1. Ni2Ga3 on top of germanium(110): ML-r2SCAN with HSE06 band edges (remark: this method failed a lab check) electron injection barrier 0.55 eV
2. CrB on Si(111), with segregated H: ML-r2SCAN with HSE06 band edges (remark: this method failed a lab check) electron injection barrier 0.54 eV
3. VRh3 on top of indium phosphide (100): ML-r2SCAN with HSE06 band edges (remark: this method failed a lab check) electron injection barrier 0.44 eV
4. ZrCr2 on top of In2AsP(001): ML-r2SCAN with HSE06 band edges (remark: this method failed a lab check) electron injection barrier -0.05 eV
5. WIr on top of diamond(110): ML-r2SCAN with HSE06 band edges (remark: this method failed a lab check) electron injection barrier 4.40 eV
6. ZrMo2 on SiGe(110): ML-r2SCAN with HSE06 band edges (remark: this method failed a lab check) electron injection barrier 0.54 eV
7. Hf5Sn3 on top of c-BN(110): ML-r2SCAN with HSE06 band edges (remark: this method failed a lab check) electron injection barrier 3.03 eV
8. La3Sn7 on top of aluminum antimonide (110): ML-r2SCAN with HSE06 band edges (remark: this method failed a lab check) electron injection barrier 0.90 eV
9. Ti3Pt5 on top of germanium(100): ML-r2SCAN with HSE06 band edges (remark: this method failed a lab check) electron injection barrier 0.55 eV
10. Mg5Ga2 on BAs(110): ML-r2SCAN with HSE06 band edges (remark: this method failed a lab check) electron injection barrier 1.54 eV
11. La3In on top of germanium(100): ML-r2SCAN with HSE06 band edges (remark: this method failed a lab check) electron injection barrier 0.24 eV
12. zirconium dodecaboride on top of InGaP2(001): ML-r2SCAN with HSE06 band edges (remark: this method failed a lab check) electron injection barrier 0.59 eV